These calculated values have been blurred a little, so none is exact.

Question: For TiTe2/monolayer ZrNCl, what is the unrelaxed work of separation in approximate r²SCAN+rVV10? Answer: about 0.5 J/m².
System: the crystalline MoW/a-HfO2 interface, with 7 interfacial O atoms per nm² (remark: a learned potential made the glass); functional: approximate r²SCAN; unrelaxed work of separation: 3.15 J/m².
The unrelaxed work of separation obtained with approximate r²SCAN for the CaZr/a-SiO2 interface (remark: a learned potential made the glass) is about 3.40 J/m².
The unrelaxed work of separation that approximate r²SCAN assigns to the largely disordered PtTl/a-HfO2 interface, with 2 interfacial O atoms per nm² (remark: a learned potential made the glass) is 1.86 J/m².
Question: For Ta3Zr on amorphous HfSiO4 (remark: a learned potential made the glass), what is the unrelaxed work of separation in approximate r²SCAN? Answer: 2.34 J/m².
The predicted unrelaxed work of separation for monolayer ZrSe2 on Ir(100) (remark: the sheet didn't stay whole), using approximate r²SCAN+rVV10, is 3.11 J/m².
Approximate r²SCAN unrelaxed work of separation for the crystalline Al3Ti/a-Al2O3 interface (remark: a learned potential made the glass): 1.80 J/m².
We report the approximate r²SCAN unrelaxed work of separation for the HfLu/a-ZrO2 interface (remark: a learned potential made the glass) as 4.2 J/m².
This section concerns Hf(0001)/monolayer WSe2, whose unrelaxed work of separation in approximate r²SCAN+rVV10 is about 1.2 J/m².
[approximate r²SCAN+rVV10] The unrelaxed work of separation for Cu(100)/monolayer MoSSe (Se side down) is about 0.98 J/m².
Approximate r²SCAN predicts the unrelaxed work of separation for Os3Ta on amorphous HfO2 (remark: a learned potential made the glass) to be about 3.20 J/m².
We consider the Nb3Cu/a-Al2O3 interface (remark: a learned potential made the glass), for which the approximate r²SCAN unrelaxed work of separation is 2.2 J/m².
Density functional theory with approximate r²SCAN puts the unrelaxed work of separation for the largely disordered HfPt/a-HfO2 interface, with 7 interfacial O atoms per nm² (remark: a learned potential made the glass) at about 4.12 J/m².
If approximate r²SCAN is used for the largely disordered Ti3Cd/a-ZrO2 interface, with 4.5 interfacial O atoms per nm² (remark: a learned potential made the glass), the resulting unrelaxed work of separation is 3.80 J/m².
We consider ZrSiTe/monolayer h-BN, for which the approximate r²SCAN+rVV10 unrelaxed work of separation is 0.2 J/m².
Note on the CaTi/a-ZrO2 interface (remark: a learned potential made the glass): unrelaxed work of separation with approximate r²SCAN is 4.10 J/m².
Applied to the Cd3La/a-Al2O3 interface (remark: a learned potential made the glass), approximate r²SCAN gives the unrelaxed work of separation as about 1.65 J/m².
